{"formula": "TaMg₂YTe₄", "sg": "P222₁", "xc": "ML-DFT (r2SCAN)", "formation energy [eV per atom]": -0.89}
{"formula": "Sr2Ge9B36C", "sg": "Cm", "xc": "ML-DFT (r2SCAN)", "formation energy [eV per atom]": -0.13}